| formula | space group | case | theory | remark | result |
|---|---|---|---|---|---|
| InxAl1−xP (x = 0.75)/CdS1−xSex (x = 0.375) heterojunction grown on InP(001) | - | - | ML-HSE06+SOC | this method failed a lab check | CBM of the second layer relative to the first layer -0.63 eV |
| Cr(110)–BeO(10−10) (wurtzite type) interface | - | - | ML-r2SCAN+rVV10 with HSE06 band edges | - | electron barrier height 4.99 eV |
| InAlAs2/Ge0.8Al0.2O1.9 interface | - | - | ML-r2SCAN with hybrid band edges | a learned potential made the glass; this method failed a lab check | conduction band offset (insulator relative to the semiconductor) 0.82 eV |
| Ba3FeRuSnO9 | P-3m1, #164 | - | ML-HSE06 | - | estimated energy band gap 2.28 eV |
| Pm-3n W(111) on a P-3m1 CaMg2Bi2(0001) substrate | - | - | ML-r2SCAN+rVV10 | this method failed a lab check | interfacial work of separation 2.68 J/m² |
| Ti12Al11Cr4Pt2Pb2 | P3m1 | - | ML-r²SCAN | - | plasma energy ħω_p 1.34 eV |
| Ti(0001)–Ta-terminated Ta2B(001) (CuAl2 type) interface | - | - | ML-r2SCAN+rVV10 | this method failed a lab check | interfacial work of separation 4.61 J/m² |
| HGaO2 | P21 | (301) surface | ML-r²SCAN | - | ionisation energy 7.37 eV |
| Na2CuGeO4 | I-4, #82 | Cu_{Na} defect | ML-HSE06 | further charges may be stable | transition level ε(+1/0) measured from the VBM 1.44 eV |
| Ba3Cu4Ni2Se9 | Cmmm | (001) surface | ML-r2SCAN+U | - | surface energy σ 0.41 J/m² |
| MgAlZnNi2Ir3 | P4/mmm, #123 | - | ML-r²SCAN | - | formation enthalpy -0.39 eV per atom |
| Pd48AlGe15 | Cm, #8 | - | ML-r²SCAN | - | formation enthalpy -0.44 eV per atom |